Estimates, from a fitted model

For each compound: ML-estimated E_g [eV]; ML-estimated coefficient of linear thermal expansion [10⁻⁶/K]; ML-estimated room-temperature thermal conductivity [W/(m K)]
In0.92Ga0.08H12S2NO12: 5.7, 26, 1.11
Sb0.1Bi1.9Te2Se: 0.26, 16, 0.86
BaIr4Se8: 0.78, 10, 1.84
O5 Ru1 W1: 1.0, 7.8, 5.0
Ba2HoInTe5: 1.3, 13, 0.64
As2 O7 S1: 5.3, 20, 2.41
Al0.28Cd0.032In0.008Ga0.68N: 3.7, 4.2, 19.7
CaSe0.25Te0.75: 3.6, 15, 4.05